Properties predicted by machine learning for materials that may not exist:

We ran ML-r2SCAN+rVV10 on cubic Co3O4(100)/orthorhombic BaAg2(011) (remark: this method failed a lab check) and found that its W_sep is 2.45 J/m2.

We ran ML-r2SCAN+rVV10 on I41/amd Sn(110) on Fm-3m Li2O(111), fit 2 (remark: this method failed a lab check) and found that its W_sep is 0.36 J/m2.

We ran ML-r2SCAN+rVV10 on P3121 Se(10-10) on P3121 Te(10-10) (remark: this method failed a lab check) and found that its W_sep is 0.27 J/m2.

When tetragonal Co2B(211)/hexagonal LiPd(0001) is calculated with ML-r2SCAN+rVV10 (remark: this method failed a lab check), the W_sep is 3.45 J/m2.

We ran ML-r2SCAN+rVV10 on tetragonal BaTe2(112)/InSe(0001) [P-6m2] (remark: this method failed a lab check) and found that its W_sep is 0.31 J/m2.

We ran ML-r2SCAN+rVV10 on hexagonal Cr2AlC(0001)/tetragonal MoO2(100), coincidence cell 2 (remark: this method failed a lab check) and found that its W_sep is 3.46 J/m2.

We ran ML-r2SCAN+rVV10 on hexagonal LaGa2(10-12)/rutile-type RuO2(110) (remark: this method failed a lab check) and found that its W_sep is 3.56 J/m2.

When tetragonal TiAl3(001)/hexagonal close-packed Os(10-10) is calculated with ML-r2SCAN+rVV10 (remark: this method failed a lab check), the W_sep is 5.72 J/m2.

We ran ML-r2SCAN+rVV10 on rhombohedral Sr3P2O8(01-12)/cubic GaN(110) (remark: this method failed a lab check) and found that its W_sep is 1.06 J/m2.

When orthorhombic Pd3Te2(010)/monoclinic Ga4GeO8(001) is calculated with ML-r2SCAN+rVV10 (remark: this method failed a lab check), the W_sep is 0.82 J/m2.

We ran ML-r2SCAN+rVV10 on Fm-3m Au(111) on Cmcm Gd3NbO7(010) (remark: this method failed a lab check) and found that its W_sep is 0.74 J/m2.

We ran ML-r2SCAN+rVV10 on tetragonal InGaP2(100) [zincblende (110)]/pyrite-type PdSb2(111) (remark: this method failed a lab check) and found that its W_sep is 1.43 J/m2.

When P-4m2 AlGaAs2(001) [zincblende (100)] on Pnnm FeAs2(010), fit 2 is calculated with ML-r2SCAN+rVV10 (remark: this method failed a lab check), the W_sep is 0.91 J/m2.

When trigonal CaZn2P2(0001)/rhombohedral KErS2(10-14) is calculated with ML-r2SCAN+rVV10 (remark: this method failed a lab check), the W_sep is 0.78 J/m2.

When I-42d CaGeN2(110) on Pbam PbZrO3(001) is calculated with ML-r2SCAN+rVV10 (remark: this method failed a lab check), the W_sep is 2.18 J/m2.

We ran ML-r2SCAN+rVV10 on cubic GaP(100)/3C-Ag(100), coincidence cell 4 (remark: this method failed a lab check) and found that its W_sep is 1.67 J/m2.

When cubic LaAlO3(110)/mullite-type Bi2Al4O9(010) is calculated with ML-r2SCAN+rVV10 (remark: this method failed a lab check), the W_sep is 0.68 J/m2.

When rhombohedral InSe(0001)/trigonal SrZn2P2(10-11) is calculated with ML-r2SCAN+rVV10 (remark: this method failed a lab check), the W_sep is 0.35 J/m2.

When rhombohedral RbSmO2(0001)/orthorhombic Sr2Nb2O7(010) is calculated with ML-r2SCAN+rVV10 (remark: this method failed a lab check), the W_sep is 0.40 J/m2.

When hexagonal ScTe(10-11)/cubic GaAs(100), coincidence cell 2 is calculated with ML-r2SCAN+rVV10 (remark: this method failed a lab check), the W_sep is 1.69 J/m2.

When Cmcm CaSO4(010) on Pnma Sb2Se3(100) is calculated with ML-r2SCAN+rVV10 (remark: this method failed a lab check), the W_sep is 0.26 J/m2.

When F-43m CdSe(110) on Cmcm CaPtO3(010) is calculated with ML-r2SCAN+rVV10 (remark: this method failed a lab check), the W_sep is 1.09 J/m2.

We ran ML-r2SCAN+rVV10 on M'-type GdTaO4(001)/trigonal HfTe2(0001) (remark: this method failed a lab check) and found that its W_sep is 0.34 J/m2.

We ran ML-r2SCAN+rVV10 on orthorhombic Sc2Se3(001)/tetragonal Pt2Si(100) (remark: this method failed a lab check) and found that its W_sep is 1.21 J/m2.

When cubic FeNi3(100)/rhombohedral Ba3W2O9(01-12) is calculated with ML-r2SCAN+rVV10 (remark: this method failed a lab check), the W_sep is 1.02 J/m2.

When face-centered cubic Au(110)/rhombohedral RbLaO2(10-14) is calculated with ML-r2SCAN+rVV10 (remark: this method failed a lab check), the W_sep is 1.02 J/m2.

When fcc Cu(111)/hexagonal Ti(10-10) is calculated with ML-r2SCAN+rVV10 (remark: this method failed a lab check), the W_sep is 3.86 J/m2.

We ran ML-r2SCAN+rVV10 on Im-3m W(110) on Fd-3m MgAl2O4(110) (remark: this method failed a lab check) and found that its W_sep is 1.76 J/m2.

When cubic AlAs(110)/tetragonal AlInAs2(100) [zincblende (110)] is calculated with ML-r2SCAN+rVV10 (remark: this method failed a lab check), the W_sep is 1.83 J/m2.

We ran ML-r2SCAN+rVV10 on rhombohedral RbLuSe2(0001)/cubic BaSe(100) (remark: this method failed a lab check) and found that its W_sep is 0.19 J/m2.

We ran ML-r2SCAN+rVV10 on Cu3Au-type HfIr3(100)/hexagonal YB2(11-20) (remark: this method failed a lab check) and found that its W_sep is 4.50 J/m2.

When face-centered cubic Pt(111)/monoclinic CaGa4O7(110), coincidence cell 2 is calculated with ML-r2SCAN+rVV10 (remark: this method failed a lab check), the W_sep is 1.64 J/m2.